Estimates for ideal, clean interfaces

- Fm-3m LaSb(100) on Fm-3m LiH(100): surrogate r²SCAN+rVV10 (remark: this method failed a lab check: work of separation) separation work 0.4 J m⁻²
- C2/m Al2O3(100) with a F-43m AlSb(110) overlayer: surrogate r²SCAN+rVV10 separation work 0.22 J m⁻²
- MoO2(100) covered by RuAl(110): surrogate r²SCAN+rVV10 (remark: this method has passed no lab check, and failed one on pairs that react) ideal work of separation (W_sep) 2.18 J m⁻²
- Fd-3m Ti2C(100) on Pnma TiB(001): surrogate r²SCAN+rVV10 separation work 6.23 J m⁻²